Estimates, from a fitted model

Columns: ML-estimated band-gap energy [eV]; ML-estimated coefficient of thermal expansion [10⁻⁶/K]
Ga1.6Cu0.8S2.2 = 2.3, 9
SrIn2MnS5 = 1.8, 13
Zn3As1.03P0.97 = 1.0, 13
RbAlS2 = 4.6, 22
SiAsTe3 = 0.77, 15
NaZrCoO4 = 2.3, 11
Ba2MnGe2S6O = 3.1, 10
Tl3ZnBr5 = 3.5, 30
Sn0.4Pb0.6O2 = 1.9, 4.0
Ho8Sb2S15 = 2.0, 12
CaBa2N2 = 1.4, 14
Y0.7La2.3AgSnS7 = 2.2, 11
AgFe0.2Ga0.8O2 = 2.4, 7.1
FePRu2S7 = 1.1, 10
In8O1.7Te13.3 = 0.9, 15
HfVAg5TeO6 = 1.4, 13
Li0.9K0.1Si3P3 = 2.1, 8
K2La1.6Nd0.4Sb2Se9 = 1.4, 21
Li0.96Cu0.04I = 5.0, 53
LiC3F13 = 11.4, 37
Ir1.92C0.08S3 = 1.2, 7.3
SmTlS2 = 2.0, 15
Fe3Cl7 = 3.3, 22
SrCdGeSe4 (Ama2) = 2.5, 13